Output of a DFT surrogate for known or invented materials (not simulated directly).

With ML-r2SCAN+rVV10, we obtain for CsYMnTe3 (Cmcm) (at 300 K) a lattice thermal conductivity (c) of 1.4 W/(m K).
Calculations on CaBi2ZrO6 (R3) (at 300 K) with ML-DFT-r2SCAN yield a lattice thermal conductivity (c) of 2.0 W/(m K).
Calculations on La₂FeSbO₇ (No. 74) (evaluated at temperature T = 300 K) with ML-r2SCAN+U yield a lattice thermal conductivity (c) of 2.7 W/(m K).
Calculations on cuspidine-type Nd₄Ga₂O₉ (evaluated at temperature T = 300 K) with ML-DFT-r2SCAN yield a lattice thermal conductivity (c) of 2.2 W/(m K).
Calculations on Mg2PtO4 (P4322) (at 300 K) with ML-r2SCAN+rVV10 yield a lattice thermal conductivity (c) of 31 W/(m K).
Calculations on BeB2O4 (Cmc21) (at 300 K) with ML-DFT-r2SCAN yield a lattice thermal conductivity (c) of 123 W/(m K).
With ML-DFT-r2SCAN, we obtain for CeGa₂CuSeSO₂ (No. 14) (evaluated at temperature T = 300 K) a lattice thermal conductivity (c) of 1.2 W/(m K).
With ML-r2SCAN+rVV10, we obtain for Cs₂CeBr₄F₂ (No. 12) (evaluated at temperature T = 300 K) a lattice thermal conductivity (c) of 0.4 W/(m K).